crystal; theory; remark; barrier height ΦBn [eV]
tetragonal Pr2O2Te(103) contacted by fluorite-type PtIn2(110); ML-r2SCAN+rVV10 with HSE06 band edges; "this method failed a lab check; 4f levels left out"; 1.2
P63/mmc Co(0001) on P-3m1 SnSe2(0001); ML-r2SCAN+rVV10 with HSE06 band edges; this method failed a lab check; 0.2
rhombohedral Bi2Te3(0001) contacted by hexagonal TiB2(0001); ML-r2SCAN+rVV10 with HSE06 band edges; this method failed a lab check; -0.7
rhombohedral TlBiS2(0001) contacted by face-centered cubic Al(111), coincidence cell 2; ML-r2SCAN+rVV10 with HSE06 band edges; this method failed a lab check; -0.1